# A fitted model's guesses for real and hypothetical materials

crystal; space group; theory; remark; result
Ti3In3ZrSe8; R-3m; ML-r2SCAN+rVV10; -; estimated Eg 0.00 eV
NaGaSi7; C2/m; ML-r2SCAN; without LO-TO splitting; highest Γ-point phonon frequency 482 cm-1